Surrogate-model predictions

cubic Laves phase HfMo₂(111)/orthorhombic RuB₂(100) by estimated r2SCAN+rVV10 -> separation work 5.6 J/m2
rhombohedral Pd₂₀Te₇(01-12)/hexagonal WC(10-11) by estimated r2SCAN+rVV10 -> separation work 3.3 J/m2
Cmcm TiSi2(021) on Fm-3m Cu(110) by estimated r2SCAN+rVV10 -> separation work 2.9 J/m2
P63/mmc NbSe2(0001) on P-4m2 CdZnTe2(112) [zincblende (110)] by estimated r2SCAN+rVV10 (remark: this method failed a lab check: work of separation) -> separation work 0.3 J/m2
B2 TiTc(110)/monoclinic Ga₂O₃(100) by estimated r2SCAN+rVV10 (remark: this method failed a lab check: work of separation) -> separation work 1.5 J/m2
cubic NiMnSb(100)/cubic MgAl₂O₄(100) by estimated r2SCAN+rVV10 (remark: this method failed a lab check: work of separation) -> separation work 2.3 J/m2
cubic NiAl(110)/rhombohedral AlF₃(01-12) by estimated r2SCAN+rVV10 (remark: this method failed a lab check: work of separation) -> separation work 0.4 J/m2
CuAu(101)/V-terminated A15-structured V₃Si(001) by estimated r2SCAN+rVV10 (remark: this method has passed no lab check, and failed one on pairs that react) -> ideal work of separation (W_sep) 3.1 J/m2
Fe(110) on SiC(10−10) (4H structure) by estimated r2SCAN+rVV10 (remark: this method failed its lab check) -> ideal work of separation (W_sep) 3.7 J/m2
CsCl-type ThTe(110)/monoclinic HgCdO₂(11-1) by estimated r2SCAN+rVV10 (remark: this method failed a lab check: work of separation) -> separation work 3.4 J/m2
orthorhombic Ru₄Si₃(001)/chalcopyrite MgGeP₂(110) by estimated r2SCAN+rVV10 (remark: this method failed a lab check: work of separation) -> separation work 2.5 J/m2
cubic YB₁₂(111)/CsCl-type NdZn(110) by estimated r2SCAN+rVV10 -> separation work 3.5 J/m2
L10 NbIr(110)/cubic TiCoSb(110) by estimated r2SCAN+rVV10 (remark: this method failed a lab check: work of separation) -> separation work 4.1 J/m2
hexagonal LaCu₂(10-11)/cubic LaB₆(111) by estimated r2SCAN+rVV10 -> separation work 2 J/m2
P6222 TaGe2(10-10) on I4/mmm TiGa3(101) by estimated r2SCAN+rVV10 -> separation work 2.9 J/m2
CoAl(110)/W-terminated tungsten carbide-structured WC(0001) by estimated r2SCAN+rVV10 (remark: this method has passed no lab check, and failed one on pairs that react) -> ideal work of separation (W_sep) 4.9 J/m2